Within ML-r2SCAN+rVV10, Cu(001)/ThO2(110) is found to have an equilibrium interfacial distance d_0 of 2.4 Å.
hexagonal Mg2YCr6 (space group #191) was studied in ML-r2SCAN meta-GGA, where its (ρλ)_max (worst transport axis) equals 59 ×10⁻¹⁶ Ω m².
Within ML-r2SCAN meta-GGA, tetragonal ZnCuAs2 (space group #122) is found to have a ΣI_IR of 411 km/mol.
tetragonal Ca2Pt5Ga2Sb (space group #127) was studied in ML-r2SCAN meta-GGA, where its total density of states (TDOS) at E_F equals 0.36 per eV per atom.
Within ML-r2SCAN meta-GGA, La3Pt4Sn4 (space group Immm) is found to have an ε_2^inter(1.5 eV) of 17.
Within ML-r2SCAN+U, monoclinic Ag2NiGeF8 (space group #10) is found to have a highest zone-center longitudinal optical phonon frequency of 658 cm-1.
Within ML-r2SCAN+rVV10, fcc Cu(111) on top of orthorhombic OsAs2(101) is found to have an interfacial dipole of 0.1 eV.
HgBeTe2 (space group Pna21) was studied in ML-r2SCAN meta-GGA, where its maximum longitudinal piezoelectric voltage coefficient g_33* equals 13 mV m/N.